Estimated by a model fitted to DFT

| crystal | symmetry | system | theory | binding energy (neutral defects, > 0 is attractive) [eV] |
|---|---|---|---|---|
| monoclinic HfO$_{2}$ | P2$_{1}$/c | ($\mathrm{Lu_{Hf}}$ + $\mathrm{Al_{Hf}}$) complex | estimated hybrid DFT (HSE06) | 1.52 |